Machine-learning estimates, not calculations

At the ML-HSE06 level, the Ga_Al-Ta_Al complex in wurtzite AlN shows a binding energy (positive if they attract) (Fermi level at the conduction band's bottom) of 0.19 eV.

According to ML-estimated HSE06, a vanadium interstitial paired with a Li interstitial in diamond (carbon) has an association energy (positive means attraction) for neutral defects of 3.41 eV.

At the estimated HSE06 level, the I-on-Si substitution directly beside the Ga-on-Si substitution in SiGe, ordered as zinc blende (the real alloy is random) shows a neutral binding energy of 1.28 eV.

At the estimated HSE06 level, Hf on Si's site next to P on O's site in α-quartz SiO2 shows a Fermi-level-dependent binding energy at the conduction band's bottom of 0.41 eV.

At the surrogate HSE06 level, C on In's site next to C on O's site in bixbyite In2O3 shows a binding energy of the neutral pair of 3.28 eV.

At the ML-HSE06 level, the 1NN complex of Sn at a site normally held by Al with Fe at a site normally held by La in rhombohedral LaAlO3 shows a binding energy of the +2 complex of 0.09 eV.

According to ML-HSE06, the H_i defect with a single Si atom replacing O as its nearest neighbour in monoclinic HfO2 has a neutral binding energy of 3.45 eV.

At the surrogate HSE06 level, a nearest-neighbor pair of substitutional strontium on the hafnium sublattice and lithium in place of one zirconium atom in HfZrO4 (Pc) (an ordered alloy) shows a binding energy (positive if they attract) (Fermi level at the host's own trapped hole's level) of 1.2 eV.

At the ML-estimated HSE06 level, C on O's site next to Fe on Al's site in θ-Al2O3 shows a pair binding energy (C_O(-1) + Fe_Al(-1) → C_O–Fe_Al(-2)) of -0.12 eV.

According to ML-HSE06, the B-on-C substitution with interstitial Co as its nearest neighbour in 4H-SiC (P63mc) has a binding energy of the complex formed via B_C(-1) + Co_i(+2) → B_C–Co_i(+1) of 1.86 eV.

At the ML-predicted HSE06 level, Si occupying one Ga site in the first coordination shell of K at an interstitial site in 3C-GaP shows a binding energy for Si_Ga(+1) + K_i(+1) + 2 e⁻ → Si_Ga–K_i(0) of -0.08 eV.

At the ML-predicted HSE06 level, Si occupying one In site adjacent to the Al-on-In substitution in zinc-blende InP shows a fixed-charge binding energy (q = +1) of -0.06 eV.

At the ML-predicted HSE06 level, a complex of a La atom occupying a Si site and Sc on the Si site in HfSiO4 (I41/amd) shows a charge-neutral pair binding energy of 0.87 eV.

At the estimated HSE06 level, Ca on Sn's site next to P on Sn's site in cassiterite (SnO2) shows a binding energy (attraction positive) for Ca_Sn(-2) + P_Sn(+1) → Ca_Sn–P_Sn(-1) of 1.37 eV.

At the ML-predicted HSE06 level, B in place of one La atom paired with a vacant O site in hexagonal La2O3 shows a binding energy of the pair in charge state -3 of 0.77 eV.

According to ML-predicted HSE06, the F_O-W_Zr complex in monoclinic ZrO2 has an energy released by the reaction F_O(+1) + W_Zr(+1) → F_O–W_Zr(+2) of -0.2 eV.

At the surrogate HSE06 level, F on As's site next to interstitial F in zinc-blende GaAs (F-43m) shows a binding energy evaluated at the valence band's top of 1.66 eV.

At the ML-predicted HSE06 level, a single Be atom replacing Ga paired with an extra H atom between lattice sites at nearest-neighbour distance in hexagonal GaN shows a binding energy evaluated at mid-gap of 1.64 eV.

At the estimated HSE06 level, interstitial C immediately neighbouring a vacancy left by a missing Zn atom in wurtzite ZnO shows a binding energy associated with v_Zn(-1) + C_i(+2) → v_Zn–C_i(+1) of 4.17 eV.

At the estimated HSE06 level, a nearest-neighbor pair of an extra, interstitial Zn atom and W in place of one Zn atom in sphalerite (ZnS) shows a binding energy for E_F pinned at mid-gap of 0.38 eV.

According to surrogate HSE06, the Si vacancy next to interstitial K in diamond cubic Si (Fd-3m) has a Fermi-level-dependent binding energy at the conduction band's bottom of 1.59 eV.

According to ML-predicted HSE06, a nearest-neighbor pair of an oxygen atom at an interstitial site and an indium interstitial in CuAu-I ordered InGaAs2 (P-4m2) (an ordered alloy) has a pair binding energy at total charge +1 of 0.37 eV.

According to estimated HSE06, substitutional Mo on the Ga sublattice beside substitutional Mg on the Ga sublattice in β-Ga2O3 (C2/m) has a fixed-charge binding energy for Mg_Ga(-1) + Mo_Ga(+2) → Mg_Ga–Mo_Ga(+1) of 0.87 eV.

According to estimated HSE06, one Fe atom in place of a host W atom next to a single Li atom replacing W in 2H-WS2 has a binding energy when E_F lies at the valence band's top of 0.55 eV.

At the ML-estimated HSE06 level, La substituting for Si next to W on the Si site in orthorhombic Si2N2O shows a binding energy (attraction positive) for La_Si(-1) + W_Si(+2) → La_Si–W_Si(+1) of 1.72 eV.

According to ML-HSE06, a single C atom replacing O with the Nb_Ge substitutional defect as its nearest neighbour in argutite (GeO2) has a fixed-charge binding energy for C_O(-1) + Nb_Ge(+1) → C_O–Nb_Ge(0) of 0.58 eV.

At the ML-HSE06 level, Ga on B's site next to Mo on B's site in BN (F-43m) shows a pair binding energy at total charge +2 of 0.12 eV.

At the ML-predicted HSE06 level, Ge at a W site next to Ti on the W site in bulk 2H-WSe2 shows an association energy for Ge_W(-1) + Ti_W(-2) → Ge_W–Ti_W(-3) of -0.8 eV.

According to ML-predicted HSE06, the nearest-neighbour pair of substitutional Ga on the Sb site and Sr on the Ga sublattice in zinc-blende GaSb has a binding energy of the pair in charge state -1 of 0.55 eV.

At the estimated HSE06 level, one Al atom in place of a host Si atom adjacent to Al on the Si sublattice in β-Si3N4 shows a binding energy (positive if they attract) (Al_Si(-1) + Al_Si(-1) → Al_Si–Al_Si(-2)) of -0.75 eV.

According to estimated HSE06, the nearest-neighbour pair of a single C atom replacing Y and interstitial N in C-type Y2O3 has a fixed-charge binding energy (q = -2) of 2.81 eV.

According to surrogate HSE06, Ag on Ti's site next to In on Ti's site in anatase (TiO2) has a fixed-charge binding energy for Ag_Ti(0) + In_Ti(0) → Ag_Ti–In_Ti(0) of 0.48 eV.